Estimates, from a fitted model

Columns: ML-estimated lattice constant c [Å]; ML-estimated melting point [K]
B2CNdPt2 (space group No. 139): 10.81 2100
O6Sr2Tb2Zn (space group No. 166): 16.36 2000
CoCsNa2O8V2 (space group No. 147): 7.89 1200
Ba2FeO3PSc (space group No. 129): 14.16 1900
C2CoF6O6Se2 (space group No. 148): 15.91 510
Mn0.24Fe0.76NiGe (space group No. 194): 5.68 1200
NaAg2PO4 (space group I-42m): 8.31 1100
Dy3AlNiS7 (space group P63): 5.93 1700